Learned estimates of DFT results for possibly hypothetical materials (not first-principles results):

With ML-r2SCAN, we obtain for monoclinic TlK$_5$S$_4$O$_{16}$ (space group C2/c) a K$_0$ of 30.7 GPa.
With ML-r2SCAN, we obtain for monoclinic GaBe$_2$Ti$_2$ (space group C2/m) a K$_0$ of 127 GPa.
With ML-r2SCAN+rVV10, we obtain for triclinic C$_4$H$_6$FKN$_2$O$_6$Te (space group P$\bar{1}$) a K$_0$ of 22.7 GPa.
Calculations on triclinic WZrHf$_{14}$O$_{32}$ (space group P1) with ML-r2SCAN yield a K$_0$ of 221 GPa.